Approximate values from a learned model for real and hypothetical materials.

Crystal; Method; Remark; Result
amorphous Ga26Si15Te53Se6; ML-r2SCAN+D3; a learned potential made the glass; predicted band gap excluding tail states 1.39 eV
amorphous Si74Sr26 oxide; ML-r2SCAN meta-GGA; a learned potential made the glass; predicted bandgap energy with band tails included 4.32 eV
amorphous Si0.79Ta0.21OxNy (N/(N+O) = 0.4); ML-HSE06 hybrid DFT; a learned potential made the glass; predicted bandgap energy with band tails included 3.25 eV
amorphous Al0.55Si0.23Y0.22O1.615; ML-r2SCAN meta-GGA; a learned potential made the glass; predicted bandgap energy with band tails included 4.43 eV